Values estimated by a neural network (not simulated directly)

Ir2NiSc3 (space group P4/mmm) | ML-r2SCAN | energy of formation -0.91 eV per atom
PbSnAlHfClF10 (space group P-1) | ML-r2SCAN+rVV10 | estimated band gap 4.38 eV
Ga3Li2As (space group Amm2), (100) surface | ML-r2SCAN | surface energy 0.58 J/m²
Pd8Se2S (space group C2/m), (20-1) surface | ML-r2SCAN | work function 4.96 eV
ZnPd on amorphous Al2O3 | ML-r2SCAN (remark: a learned potential made the glass) | unrelaxed work of separation 0.97 J/m²
RhGaHf4 (space group P4/mmm), neutral missing Ga atom, Ga-rich | ML-r2SCAN+rVV10 | defect formation energy 2.50 eV
Sc2BaSi3O10 (space group P2_1/m), Pd substitutional on Ba | ML-r2SCAN with HSE06 band edges (remark: further charges may be stable) | transition level above valence band (0/-1) 3.67 eV
Cs2CeCo2O6 (space group R-3m) | ML-r2SCAN | hole mass 4.9 m_e
Cu7RuH6 (space group Fm-3m) | ML-r2SCAN | energy of formation 0.14 eV per atom
Cu2KRb3Sb2 (space group Pm) | ML-r2SCAN+rVV10 | hole mass 2.83 m_e
K3NaSbAu3 (space group Pmm2) | ML-r2SCAN | plasma frequency 2.06 eV
Ge (germanium) (space group I4_1/amd), dilute solid solution of sulfur | ML-r2SCAN | heat of solution from its element 0.27 eV
CdCu2SiSe2S2 (space group C2), P substitutional on Si | ML-r2SCAN with HSE06 band edges (remark: further charges may be stable) | transition level above valence band (+1/0) 1.50 eV
Ga4AgGe5 (space group P4/mmm) | ML-r2SCAN | plasma frequency 8.27 eV
KTa0.25Nb0.75O3/LaSc0.75Lu0.25O3, (001) orientation, at the in-plane lattice constant of PbSnO3 | an ML model of a dielectric-dependent hybrid + SOC (remark: this method failed a lab check) | hole barrier from the first layer into the second 0.05 eV
TiCd2OF6 (space group Cc), (010) surface, from the bulk band edges | ML-r2SCAN | ionization potential 8.65 eV
P6_3/mmc CaIn2P2 (10-10) with an I4_1/amd Sn (110) overlayer | ML-r2SCAN+rVV10 (remark: this method failed a lab check) | work of separation 0.75 J/m²
amorphous Si30Sb23Te47 | ML-r2SCAN+rVV10 (remark: a learned potential made the glass) | Young's modulus 23.4 GPa
Tl (0001)–LiGaO2 (010) interface | ML-r2SCAN+rVV10 with HSE06 band edges | electron barrier 1.50 eV
ZnSiO3 (zinc metasilicate) (space group I-4m2) | ML-r2SCAN | hole mass 3.4 m_e
Sr7MgRh14Se29 (space group Pmn21) | ML-r2SCAN (remark: without LO-TO splitting) | top optical phonon 288 cm⁻¹
PdBi2 contact to AlGaN2 (0001) | ML-r2SCAN | interface energy 1.61 J/m²
In0.125Ga0.875As0.6875P0.3125/AlGaP (81.25% Al), (001) orientation, at the in-plane lattice constant of GaAs | ML-HSE06 + SOC (remark: this method failed a lab check) | electron barrier from the first layer into the second -0.26 eV
AgCoZr4Sb6 (space group P4_332) | ML-r2SCAN+rVV10 | bulk modulus 100 GPa